Machine-learning estimates, not calculations

Task: estimate the ML-r2SCAN+rVV10 result for PbSb₂O₆(112̄0) on top of SiC(111)B [F4̄3m].
Answer: work of separation (WoS) 3.4 J/m^2

Task: estimate the ML-r2SCAN+rVV10 result for KF(100) on top of Cs₂PbCl₆(100).
Answer: work of separation (WoS) 0.2 J/m^2

Q: What does ML-r2SCAN+rVV10 give for Co₂MnGe(110) on top of YScO₃(001) (remark: this method failed a lab check: work of separation)?
A: The work of separation (WoS) is 2.1 J/m^2.

Q: What does ML-r2SCAN+rVV10 give for P6/mmm HfB2(0001) on R-3c Ni3C(10-14)?
A: The work of separation (WoS) is 5.2 J/m^2.